Within ML-hybrid DFT (HSE06), the (010) surface of Hg2BaSe3 [Cc] (from the bulk band edges) is found to have an ionization potential (IP) of 5.56 eV.
Within ML-hybrid DFT (HSE06), the (10-1) surface of monoclinic Tl2YP2S7 [C2/c, no. 15] (from the bulk band edges) is found to have an ionization potential (IP) of 6.23 eV.